Estimated by a model fitted to DFT

{"formula": "trigonal HfTe2(0001) on top of zinc-blende BeTe(110)", "xc": "estimated r²SCAN+rVV10", "remark": "this method failed a lab check: work of separation", "work of separation W_sep [J/m2]": 0.2}